# A fitted model's guesses for real and hypothetical materials

[ML-r²SCAN with hybrid band edges] amorphous La₀.₅Ba₀.₅O₁.₀₇P₀.₁₂ deposited on GaN (remark: a learned potential made the glass; this method failed a lab check): conduction band offset (barrier for electrons) = 0.9 eV
[ML-r²SCAN+U] O₂Sn in P4₂/mnm, #136, neutral V_Sn, Sn-rich: ΔEf = 12.5 eV
[ML-r²SCAN+rVV10] SrO (100) deposited on Th₃N₄ (0001) (remark: this method failed a lab check): work of separation per unit area = 0.9 J/m2
[ML-r²SCAN] Cr₂O₈Zr in P2₁3, #198, neutral V_O, O-rich: ΔEf = 2.6 eV
[ML-r²SCAN+rVV10] Bi in R-3m, #166, dilute Cu solute: solution enthalpy referenced to the pure solute element = 1.6 eV
[ML-r²SCAN with HSE06's shift] amorphous Sr-Ti-O (cation ratio Sr:Ti = 92:8) (remark: a learned potential made the glass; this method failed a lab check): predicted Tauc band gap = 3.9 eV
[ML-r²SCAN] BiSbTe₃ in P2₁/m, #11: bulk elastic modulus = 20 GPa
[ML-r²SCAN] Si (100)/HfRh interface, with Be segregation: interfacial energy per unit area (γ_int) = 0.3 J/m2
[ML-r²SCAN] Cu₂S in Cmcm, #63, Cu and S on each other's sites, charge: 0: total energy change on exchanging the positions of two nearby atoms = 2.4 eV
[ML-r²SCAN, quasi-harmonic to first order] MgO₆Pt₃ in C2/m, #12: r²SCAN orientation-averaged coefficient of linear thermal expansion at 300 K = 7 ppm/K
[ML-GGA-PBEsol] Cd₂HN₄Ti (1 0 1) surface in Pc, #7: E_surf = 0.7 J/m2
[ML-r²SCAN] AgBa₂FS₃ in P4/mbm, #127: formation energy per atom = -1.9 eV atom⁻¹